Predictions of a model fitted to DFT for known or invented materials (not calculations)

With ML-DFT-r2SCAN, we obtain for Ba4Hf3IrMn6Si2 [Ima2, no. 46] a cohesive energy with SOC of 4.06 eV/atom.

Calculations on Au3BaLa [Cmcm, no. 63] with ML-DFT-r2SCAN yield a hyperbolic window width of 0.000 eV.